Q: What does ML-r2SCAN+rVV10 give for the Ni(111)–Ga2O3(11−20) (corundum type) interface (remark: this method failed a lab check)?
A: The interfacial work of separation is 1.7 J/m^2.

Task: estimate the ML-r2SCAN+rVV10 result for the RuAl(110)–SiC(10−10) (4H type) interface (remark: this method failed a lab check).
Answer: interfacial work of separation 3.4 J/m^2

Q: What does ML-r2SCAN+rVV10 give for the Pb(001)–rutile-structured SnO2(110) interface (remark: this method failed a lab check)?
A: The interfacial work of separation is 1.1 J/m^2.

Q: What does ML-r2SCAN+rVV10 give for Pb(111) on MoN-ended MoN(11−20) (δ-MoN structure) (remark: this method failed a lab check)?
A: The interfacial work of separation is 1.7 J/m^2.

Q: What does ML-r2SCAN+rVV10 give for the W(110)–Fe2P-structured Pd2Si(11−21) interface (remark: this method failed a lab check)?
A: The interfacial work of separation is 4.1 J/m^2.

Task: estimate the ML-r2SCAN+rVV10 result for the Ir(111)–rhenium diboride-structured ReB2(10−10) interface (remark: this method failed a lab check).
Answer: interfacial work of separation 5.2 J/m^2

Q: What does ML-r2SCAN+rVV10 give for the Tl(0001)–ilmenite-structured ZnTiO3(10−14) interface (remark: this method failed a lab check)?
A: The interfacial work of separation is 0.5 J/m^2.

Task: estimate the ML-r2SCAN+rVV10 result for the Re(0001)–monoclinic tungsten trioxide-structured WO3(−101) interface (remark: this method failed a lab check).
Answer: interfacial work of separation 1.1 J/m^2

Task: estimate the ML-r2SCAN+rVV10 result for the Al(111)–Al-terminated 211 MAX-structured Ti2AlN(0001) interface (remark: this method failed a lab check).
Answer: interfacial work of separation 2.1 J/m^2

Q: What does ML-r2SCAN+rVV10 give for the Pt(001)–rock salt-structured MgO(110) interface (remark: this method failed a lab check)?
A: The interfacial work of separation is 2.1 J/m^2.

Task: estimate the ML-r2SCAN+rVV10 result for the Al3Sc(111)–molybdite-structured MoO3(100) interface (remark: this method failed a lab check).
Answer: interfacial work of separation 2.4 J/m^2

Q: What does ML-r2SCAN+rVV10 give for the Zn(0001)–cubic perovskite-structured KTaO3(110) interface (remark: this method failed a lab check)?
A: The interfacial work of separation is 0.5 J/m^2.

Q: What does ML-r2SCAN+rVV10 give for Be(0001) on NbB(111) (CrB structure) (remark: this method failed a lab check)?
A: The interfacial work of separation is 3.7 J/m^2.

Task: estimate the ML-r2SCAN+rVV10 result for the Os(0001)–Ga2O3(010) (β-gallia type) interface (remark: this method failed a lab check).
Answer: interfacial work of separation 2.4 J/m^2

Task: estimate the ML-r2SCAN+rVV10 result for the AgMg(110)–monazite-structured LaPO4(010) interface (remark: this method failed a lab check).
Answer: interfacial work of separation 0.6 J/m^2

Task: estimate the ML-r2SCAN+rVV10 result for the CuPd(110)–TaN-terminated ε-Fe2N-structured Ta2N(11−21) interface (remark: this method failed a lab check).
Answer: interfacial work of separation 3.9 J/m^2